Estimates for ideal, clean interfaces

cubic ScPt3(110) with a tetragonal MnGa(001) overlayer / estimated r2SCAN+rVV10 / work of separation 4.62 J/m²
orthorhombic RuGa2(010) with a cubic dysprosium dihydride (111) overlayer / estimated r2SCAN+rVV10 (remark: this method failed a lab check: work of separation) / work of separation 2.05 J/m²
cubic silver bromide (110) with a hexagonal niobium gallium carbide (0001) overlayer / estimated r2SCAN+rVV10 (remark: this method failed a lab check: work of separation) / work of separation 2.21 J/m²
P63/mmc Na3P(0001) on F-43m CdSe(110) / estimated r2SCAN+rVV10 / work of separation 0.74 J/m²